Task: estimate the ML-r2SCAN on a learned potential's paths result for O vacancy diffusion in gallium oxide Ga$_2$O$_3$ (P$\bar{4}$2$_1$c) (ion charge: -2, path: the easiest).
Answer: diffusion barrier 1.15 eV